Estimates for ideal, clean interfaces

Compound & Method & Work of separation [J/m²] \\
\hline
LaPt$_2$(100)/TiC(100) junction & ML-r2SCAN+rVV10 & 2.3 \\